Estimates from a network trained on simulations for possibly hypothetical materials.

[ML-HSE06 + SOC] Al0.875Ga0.125As0.5625P0.4375/Ga0.75In0.25As interface on GaAs(001) (remark: this method failed a lab check): CBM of In0.25Ga0.75As relative to Al0.875Ga0.125As0.5625P0.4375 = -0.2 eV